Rough figures, taken from calculations and perturbed at random.

The approximate r2SCAN meta-GGA value of the energy of the highest saddle point for an impurity jump for Cd migration by the vacancy mechanism in CaF2 (Fm-3m, fluorite-type, on Ca's site, paired with a vacancy of Ca, charge -2) is about 2.1 eV.
The approximate HSE06 hybrid DFT prediction for the energy of the highest saddle point for an impurity jump of In migration by the vacancy mechanism in MgO (Fm-3m, rock-salt, on Mg's site, paired with a vacancy of Mg, charge -1) is 2.6 eV.
When migration of the C_{O}–V_{O} pair in bixbyite Y2O3 (Ia-3, 2- charge state) (remark: At the highest saddle the closed shell isn't the lowest electronic state) is treated with approximate HSE06 hybrid DFT, the energy of the highest saddle point for an impurity jump is 2.4 eV.
Within the approximate r2SCAN meta-GGA approximation, the energy of the highest saddle point for an impurity jump for migration of the Y_{Ga}–V_{Ga} pair in wurtzite GaN (P63mc, 3- charge state) takes the value 0.65 eV.
System: migration of the F_{O}–V_{O} pair in α-quartz GeO2 (P3121, 3+ charge state) (remark: The guest and the vacancy have formal charges of one sign, so they may repel, and be kept together only by the definition; In r2SCAN a form with the empty site further from the guest, or the host further rearranged, lies up to 0.2 eV below the lowest compact form); functional: approximate r2SCAN meta-GGA; energy of the highest saddle point for an impurity jump: about 2.1 eV.
For Al migration by the vacancy mechanism in Rh (Fm-3m, fcc, on Rh's site, paired with a vacancy of Rh), the energy of the highest saddle point for an impurity jump expected from approximate r2SCAN meta-GGA is about 1.0 eV.
The approximate r2SCAN meta-GGA prediction for the energy of the highest saddle point for an impurity jump of migration of the Re_{Ti}–V_{Ti} pair in rock-salt TiC (Fm-3m) (remark: The search reached its limit of time before it had tried every likely hop, so a lower path is likelier than usual; The C atoms round a vacancy of Ti can bond to each other in many ways, of which a search meets only some) is about 4.96 eV.
Within approximate r2SCAN meta-GGA, the energy of the highest saddle point for an impurity jump for migration of the Sc_{Ca}–V_{Ca} pair in fluorite-type CaF2 (Fm-3m, 1- charge state) comes to about 1.86 eV.
The table lists the approximate r2SCAN meta-GGA energy of the highest saddle point for an impurity jump for migration of the Co_{Ag}–V_{Ag} pair in fcc Ag (Fm-3m) as about 0.5 eV.
